Estimated by a model fitted to DFT

## Ir(001) on C-ended WC(0001) (tungsten carbide structure)
ML-r2SCAN+rVV10 results
remark: this method has passed no lab check, and failed one on pairs that react
work of separation: 6.07 J/m²

## Ta2C(10-10)/Nb2O5(001)
ML-r2SCAN+rVV10 results
remark: this method failed a lab check: work of separation
work of separation: 3.53 J/m²

## LaTe(100)/NbO(100)
ML-r2SCAN+rVV10 results
work of separation: 1.47 J/m²

## Mo2N(001)/MnF2(100)
ML-r2SCAN+rVV10 results
remark: this method failed a lab check: work of separation
work of separation: 1.24 J/m²

## Zr(0001)/TiO2-terminated SrTiO3(001) (cubic perovskite structure) interface
ML-r2SCAN+rVV10 results
remark: this method failed a lab check: a work of adhesion's change between two substrates
work of separation: 2.85 J/m²

## P21/m In6S7(101) on P4mm BaTiO3(100)
ML-r2SCAN+rVV10 results
work of separation: 0.66 J/m²

## CrB(010)/SrTiO3(110)
ML-r2SCAN+rVV10 results
remark: this method failed a lab check: work of separation
work of separation: 1.87 J/m²

## Cu3Sn(100)/Ca3V2O8(100)
ML-r2SCAN+rVV10 results
remark: this method failed a lab check: work of separation
work of separation: 0.62 J/m²

## CsAu(100)/CaZrO3(001)
ML-r2SCAN+rVV10 results
work of separation: 0.66 J/m²

## P63/mmc Ti(10-11) on P63/mmc BaAgP(0001)
ML-r2SCAN+rVV10 results
remark: this method failed a lab check: work of separation
work of separation: 0.77 J/m²

## Rh(110)/HfMo2(100)
ML-r2SCAN+rVV10 results
work of separation: 6.21 J/m²

## La2BiO2(103)/CdCN2(11-20)
ML-r2SCAN+rVV10 results
remark: this method failed a lab check: work of separation
work of separation: 0.96 J/m²

## LuS(100)/LaPt2(100)
ML-r2SCAN+rVV10 results
work of separation: 2.29 J/m²

## CaZn2P2(0001)/ZnSe(111)A
ML-r2SCAN+rVV10 results
work of separation: 0.86 J/m²

## Ta2B(001)/NaBr(100)
ML-r2SCAN+rVV10 results
remark: this method failed a lab check: work of separation
work of separation: 0.49 J/m²

## Be(0001)/NaTaO3(120) (orthorhombic perovskite structure) interface
ML-r2SCAN+rVV10 results
remark: this method failed a lab check: a work of adhesion's change between two substrates
work of separation: 0.7 J/m²

## P21/c Ca3WO6(10-1) on Pm-3m ScF3(110)
ML-r2SCAN+rVV10 results
work of separation: 1.94 J/m²

## Ir(111)/TiSi2(021) [Cmcm]
ML-r2SCAN+rVV10 results
work of separation: 4.58 J/m²

## Fm-3m Au(110) on Pm-3m PrB6(111)
ML-r2SCAN+rVV10 results
work of separation: 1.78 J/m²

## Al(100)/TaN(10-11) [P-6m2]
ML-r2SCAN+rVV10 results
work of separation: 3.58 J/m²

## Ta2Se(001)/AgAlSe2(103)
ML-r2SCAN+rVV10 results
remark: this method failed a lab check: work of separation
work of separation: 0.32 J/m²

## Ta(100)/LiNbO3(11-20)
ML-r2SCAN+rVV10 results
remark: this method failed a lab check: work of separation
work of separation: 2.63 J/m²

## Ir(111)/TiSi(210) (FeB structure) interface
ML-r2SCAN+rVV10 results
remark: this method has passed no lab check, and failed one on pairs that react
work of separation: 4.64 J/m²

## Fm-3m LuS(100) on R-3m BaSiF6(11-20)
ML-r2SCAN+rVV10 results
remark: this method failed a lab check: work of separation
work of separation: 0.58 J/m²

## Ta(110)/Rb2PtS2(001)
ML-r2SCAN+rVV10 results
remark: this method failed a lab check: work of separation
work of separation: 0.42 J/m²

## Fd-3m YIr2(111) on P-31m Ta2N(0001)
ML-r2SCAN+rVV10 results
work of separation: 4.72 J/m²

## CrGeTe3(0001)/La2O2S(0001)
ML-r2SCAN+rVV10 results
work of separation: 0.46 J/m²

## 1T'-MoTe2(001)/LaGa2(10-12)
ML-r2SCAN+rVV10 results
work of separation: 1.13 J/m²

## PdSb2(100)/CrSi2(10-10)
ML-r2SCAN+rVV10 results
remark: this method failed a lab check: work of separation
work of separation: 2.12 J/m²

## SiO2(100) [P4_12_12]/AlF3(10-14)
ML-r2SCAN+rVV10 results
work of separation: 2.54 J/m²

## ZnGeN2(010)/MgIn2S4(100)
ML-r2SCAN+rVV10 results
work of separation: 1.27 J/m²

## W2C(010)/LiZnN(110)
ML-r2SCAN+rVV10 results
remark: this method failed a lab check: work of separation
work of separation: 3.06 J/m²